ML-r²SCAN predicts that monoclinic BaCoC in P2$_{1}$/c has a S-wave velocity V$_{S}$ of 2.13 km/s. ML-r²SCAN gives cubic Ba$_{6}$FeSn$_{2}$ in Fm$\bar{3}$m a S-wave velocity V$_{S}$ of 1.60 km/s. ML-r²SCAN predicts that Ru5RhAl6 in Cmmm has a S-wave velocity V$_{S}$ of 3.85 km/s. ML-r²SCAN predicts that Zr7Zn5SiPt3 in P42/mcm has a S-wave velocity V$_{S}$ of 2.31 km/s. ML-r2SCAN+rVV10 predicts that monoclinic CuCoF$_{5}$ in C2/c has a S-wave velocity V$_{S}$ of 2.47 km/s. ML-r²SCAN predicts that rhombohedral La$_{2}$GaSi$_{2}$ in R3m has a S-wave velocity V$_{S}$ of 3.00 km/s. ML-r²SCAN gives trigonal NiCu$_{5}$ in P$\bar{3}$m1 a S-wave velocity V$_{S}$ of 2.61 km/s. ML-r²SCAN predicts that rhombohedral LuYO$_{2}$ in R$\bar{3}$m has a S-wave velocity V$_{S}$ of 2.82 km/s. ML-r2SCAN+U gives Tl2Nb6VF18 in R-3 a S-wave velocity V$_{S}$ of 2.06 km/s. ML-r²SCAN predicts that orthorhombic SrLi$_{6}$TiO$_{7}$ in Pmc2$_{1}$ has a S-wave velocity V$_{S}$ of 3.75 km/s. ML-r²SCAN predicts that ZrFe2AsAl4 in P-3m1 has a S-wave velocity V$_{S}$ of 3.73 km/s. ML-r²SCAN predicts that CaPtF6 in R-3 has a S-wave velocity V$_{S}$ of 1.64 km/s. ML-r²SCAN gives monoclinic Ba$_{2}$PtSi$_{2}$ in C2/m a S-wave velocity V$_{S}$ of 1.76 km/s. ML-r2SCAN+U gives tetragonal CaMnTc2O6 in P42/nmc, no. 137 a S-wave velocity V$_{S}$ of 3.95 km/s. ML-r²SCAN predicts that hexagonal TiTa$_{2}$W in P6$_{3}$mc has a S-wave velocity V$_{S}$ of 2.24 km/s. ML-r²SCAN predicts that monoclinic Zn$_{3}$RhGa in C2/m has a S-wave velocity V$_{S}$ of 2.32 km/s. ML-r2SCAN+rVV10 predicts that orthorhombic NBr$_{3}$ in Pmmn has a S-wave velocity V$_{S}$ of 1.161 km/s. ML-r²SCAN gives ZrSc4Mo4 in I4/mmm a S-wave velocity V$_{S}$ of 2.59 km/s. ML-r²SCAN predicts that rhombohedral Pt$_{2}$IrAu$_{4}$ in R$\bar{3}$m has a S-wave velocity V$_{S}$ of 1.43 km/s. ML-r²SCAN predicts that rhombohedral Sc$_{6}$MoO$_{12}$ in R$\bar{3}$ has a S-wave velocity V$_{S}$ of 4.27 km/s. ML-r²SCAN predicts that orthorhombic Zn$_{12}$Cu$_{9}$Ag$_{13}$Po$_{6}$ in Pmn2$_{1}$ has a S-wave velocity V$_{S}$ of 1.58 km/s. ML-r²SCAN gives tetragonal Ba$_{14}$Y$_{14}$Al$_{19}$Zn$_{19}$ in P422 a S-wave velocity V$_{S}$ of 2.46 km/s. ML-r2SCAN+rVV10 predicts that triclinic C$_{6}$H$_{6}$CdISrO$_{3}$ in P$\bar{1}$ has a S-wave velocity V$_{S}$ of 1.66 km/s. ML-r²SCAN predicts that tetragonal Mn$_{2}$Ag$_{2}$Pd$_{10}$Au$_{3}$ in P4/mmm has a S-wave velocity V$_{S}$ of 1.96 km/s.